Calculated results with some random noise added

compound & case & functional & energy barrier for diffusion (excluding formation) (within the (0 0 1) plane) [eV] \\
\hline
WSe2 & interstitial Br atom in charge state +1, bulk 2H & approximate r2SCAN & 0.51 \\